Machine-learning estimates, not calculations

| formula | symmetry | system | theory | remark | result |
|---|---|---|---|---|---|
| 2H-AlN | - | Sn(Al)-Ga(Al) pair | ML-HSE06 hybrid DFT | - | association energy for neutral defects (> 0 is attractive) 0.01 eV |
| tetragonal SnO | - | migration of the C(O)–V(O) pair, neutral | estimated HSE06 hybrid DFT | - | migration barrier 1.52 eV |
| monoclinic HfO2 | P21/c | Ba on Hf's site next to Sr on Hf's site | ML-estimated HSE06 hybrid DFT | shallow levels aren't counted | charge-state transition level (2-/4-) referenced to the VBM 2.27 eV |
| monoclinic Ga2O3 | - | V(O)-Cu(Ga) pair | ML-predicted HSE06 hybrid DFT | shallow levels aren't counted | charge-state transition level (+/0) referenced to the VBM 1.85 eV |
| 2H-MoS2 | P63/mmc | Se on S's site next to interstitial Na | ML-estimated HSE06 hybrid DFT | - | association energy for neutral defects (> 0 is attractive) -0.06 eV |
| wurtzite GaN | P63mc | Br on N's site next to Fe on Ga's site | estimated HSE06 hybrid DFT | - | association energy for Br(N)^•• + Fe(Ga)^× -> (Br(N)-Fe(Ga))^•• (> 0 is attractive) 0.18 eV |
| h-BN | P63/mmc | Ca on B's site next to Ga on B's site | estimated HSE06 hybrid DFT | shallow levels aren't counted | charge-state transition level (+/0) under the CBM 4.03 eV |
| diamond cubic Si | - | Ni(i)-Mn(i) pair | ML-predicted HSE06 hybrid DFT | shallow levels aren't counted | charge-state transition level (2+/+) referenced to the VBM 0.3 eV |
| 3C-SiC | - | migration of the O(C)–V(C) pair, -1 charge state | ML-predicted HSE06 hybrid DFT | - | migration barrier 3.95 eV |
| rhombohedral LaAlO3 | - | Fe(i)-Ga(Al) pair | surrogate HSE06 hybrid DFT | - | association energy for Ga(Al)^× + Fe(i)^••• -> (Ga(Al)-Fe(i))^••• (> 0 is attractive) 0.16 eV |
| wurtzite ZnO | - | In interstitial migration, +1 charge state | estimated HSE06 hybrid DFT | - | migration barrier 0.88 eV |
| TiC | Fm-3m | Ru migration by the vacancy mechanism, rock-salt, on Ti's site, paired with a vacancy of Ti | surrogate r2SCAN meta-GGA | - | migration barrier 5.02 eV |
| α-Al2O3 | R-3c | H(i)-W(Al) pair | surrogate HSE06 hybrid DFT | shallow levels aren't counted | charge-state transition level (2+/+) referenced to the VBM 4.05 eV |
| ordered crystalline InGaZnO4 | - | Se interstitial migration, neutral | ML-r2SCAN meta-GGA | - | migration barrier 0.58 eV |
| zinc blende SiGe | - | Na(i)-Be(i) pair, ordered alloy phase | estimated HSE06 hybrid DFT | - | association energy for EF at the VBM (> 0 is attractive) -0.41 eV |
| bixbyite In2O3 | Ia-3 | I on O's site next to Mo on In's site | ML-HSE06 hybrid DFT | - | association energy for neutral defects (> 0 is attractive) -0.2 eV |